Neural-network predictions for possibly hypothetical materials.

Calculations on amorphous Ge-Se-Bi (32 at.% Se and 26 at.% Bi, balance Ge) with ML-r2SCAN+rVV10 (remark: a learned potential made the glass) yield a mass per unit volume of 5.84 g/cm3.
Calculations on CoSi₂ (110) deposited on Sr₃V₂O₈ (011̄5) with ML-r2SCAN+rVV10 with HSE06 band edges (remark: this method failed a lab check) yield an n-type Schottky barrier height of 0.94 eV.
Calculations on one tellurium and one scandium atom with their lattice sites swapped in cubic ScTe (Fm3̄m, No. 225) (charge: 0) with ML-r2SCAN+rVV10 yield an antisite pair formation energy (nearby sites) of 5.74 eV.
Calculations on monoclinic Mo₂V₂O₁₁ (Cm, No. 8) with ML-HSE06 yield a high-frequency dielectric constant of 5.09.
With ML-r2SCAN and HSE06, we obtain for trigonal Ti₂Li₂Ge₂O₉ (P3̄c1, No. 165) a high-frequency dielectric constant of 4.08.
Calculations on monoclinic Nb₃SeI₇ (Cm, No. 8) with ML-r2SCAN and r2SCAN+rVV10 yield a static relative permittivity of 9.4.
Calculations on Zr-doped Au at 550 K with ML-r²SCAN yield a ΔG_seg at grain boundaries of -0.21 eV.
Calculations on Nb₃Au (100) on a B (011̄2) substrate with ML-r2SCAN+rVV10 (remark: this method failed a lab check) yield an ideal work of separation of 4.48 J m-2.
Calculations on BeO (112̄0) on a CuAlS₂ (110) substrate with ML-r2SCAN+rVV10 (remark: this method failed a lab check) yield an ideal work of separation of 0.63 J m-2.
Calculations on migration of the Mn interstitial in tetragonal ZnMn₂As₂ (P4₂/nmc, No. 137) (ion charge: 3, path: the easiest) with ML-r2SCAN+rVV10 on a learned potential's paths yield an activation energy for migration of 0.71 eV.
Calculations on tetragonal GaIn₂Zn (P4/mmm, No. 123) with ML-r²SCAN yield an intraband plasma frequency of 9.83 eV.
Calculations on the (112) facet of tetragonal Ni₃Ti₂ (I4/mmm, No. 139) with ML-r2SCAN+rVV10 yield a WF of 3.93 eV.